ML estimates for known or invented materials (not first-principles results).

Formula, Theory, Remark, Energy of formation [eV atom⁻¹]
a-Ga70Si30, ML-r2SCAN+D3, a learned potential made the glass, -0.52
amorphous Mg69Y31 oxide, ML-r2SCAN, a learned potential made the glass, -3.02
amorphous Al66Ta27Sc7 oxide, ML-r2SCAN, a learned potential made the glass, -3.11
amorphous Al55Mg29As16 oxide, ML-r2SCAN, a learned potential made the glass, -2.87